Approximate values: calculated results with some random noise added.

For the trap level Et − Ev (3+/-) of N at the O position neighboring Ga at the Ge position (NO–GaGe) in rutile GeO2 (P42/mnm, #136) (remark: Ga_Ge–N_O(+3) has rearranged away from the named sites), approximate hybrid DFT (HSE06) yields 0.69 eV.
Turning to Ge at the Al position neighboring F at the O position (GeAl–FO) in alpha-Al2O3 (remark: some electrons of F_O–Ge_Al(-3) may be the host's own; some electrons of F_O–Ge_Al(-4) may be the host's own), the approximate DFT (r2SCAN) trap level Et − Ev (3-/4-) amounts to 7.20 eV.
Within approximate hybrid DFT (HSE06), the trap level Et − Ev (0/-) for the W vacancy neighboring Nb at the W position (VW–NbW) in 2H-WSe2 comes to 0.33 eV.
The trap level Et − Ev (0/-) for F in an interstitial position neighboring C in an interstitial position (F_i–C_i) in Si, according to approximate hybrid DFT (HSE06), is about 0.4 eV.
For Cl at the O position neighboring C at the O position (ClO–CO) in α-Al2O3 (R-3c, #167) (remark: the host may rearrange around C_O–Cl_O(+3)), the trap level Et − Ev (3+/+) expected from approximate hybrid DFT (HSE06) is about 2.78 eV.
If approximate PBE0 is used for H in an interstitial position neighboring La at the Ca position (H_i–La_Ca) in fluorite CaF2 (remark: La_Ca–H_i(+2) is lower with its parts further apart), the resulting trap level Et − Ev (2+/0) is about 5.54 eV.
